Machine-learning estimates for possibly hypothetical materials (not first-principles results)

1. Mn2Co3Si (space group P63/mmc), (10-12) facet: an ML model of the study of adsorption in HSE06 (starting from r2SCAN's structures) E_ad of O using HSE06 -0.7 eV
2. Sc5Ni2Sn (space group I4/mcm): ML-DFT (r2SCAN) room-temperature resistivity 125 μΩ cm
3. ordered W2.5Mo0.5Co (space group I4/mmm): ML-DFT (r2SCAN) shear modulus G 131 GPa
4. InGaP2 (space group P-4m2), (111) surface: ML-DFT (r2SCAN) γ_surf 0.9 J m-2